# Predictions of a model fitted to DFT for real and hypothetical materials

| Crystal | Space group | Functional | Stiffness coefficient c<sub>13</sub> [GPa] |
|---|---|---|---|
| SnGa<sub>4</sub>Ni<sub>4</sub> | P4/nmm, no. 129 | ML-DFT-r2SCAN | 107 |